ML-r2SCAN gives Tl2Sc8MgSbS4 [#143] an imaginary part of the dielectric constant due to interband transitions at 1 eV of 29.1.
ML-r2SCAN predicts that Co2Be2Si [P-3m1] has an imaginary part of the dielectric constant due to interband transitions at 1 eV of 21.0.
ML-r2SCAN gives Ga3Sc5 [#193] an imaginary part of the dielectric constant due to interband transitions at 1 eV of 31.6.
ML-r²SCAN+rVV10 predicts that GaRuSc2 [#123] has an imaginary part of the dielectric constant due to interband transitions at 1 eV of 15.4.
ML-r2SCAN predicts that AlSc4Mg [#12] has an imaginary part of the dielectric constant due to interband transitions at 1 eV of 31.9.
ML-r2SCAN predicts that Y7Ga2SiAg2Ru2 [#38] has an imaginary part of the dielectric constant due to interband transitions at 1 eV of 35.7.
ML-r2SCAN predicts that IrPtYLa [#216] has an imaginary part of the dielectric constant due to interband transitions at 1 eV of 15.2.
ML-r2SCAN predicts that Ag5AuSr6 [#65] has an imaginary part of the dielectric constant due to interband transitions at 1 eV of 2.42.
ML-r2SCAN predicts that Al6Ga5FePt2 [P2/m] has an imaginary part of the dielectric constant due to interband transitions at 1 eV of 37.4.
ML-r2SCAN gives InTi6Sc4Sr [#164] an imaginary part of the dielectric constant due to interband transitions at 1 eV of 36.4.
ML-r2SCAN predicts that Eu2VMo2O8 [Pm-3m] has an imaginary part of the dielectric constant due to interband transitions at 1 eV of 8.5.
ML-r2SCAN predicts that TaGe [#19] has an imaginary part of the dielectric constant due to interband transitions at 1 eV of 34.3.